Surrogate-model predictions

| compound | space group | case | method | remark | result |
|---|---|---|---|---|---|
| diamond | - | O on the C sublattice paired with a single Se atom replacing C at nearest-neighbour distance | surrogate HSE06 | shallow levels aren't counted | +1/0 level, VBM-referenced 2.27 eV |
| SiC | P63mc | migration of interstitial Sn, 4H, charge -2 | estimated r2SCAN | - | energy barrier for diffusion (excluding formation) 2.04 eV |
| LiTaO3 | - | interstitial Fe atoms [+1], rhombohedral | estimated r2SCAN | - | migration barrier 1.25 eV |
| rock-salt MgO | - | nearest-neighbor pair of a H_i interstitial and arsenic in place of one oxygen atom | ML-HSE06 | - | pair binding energy at total charge +2 0.18 eV |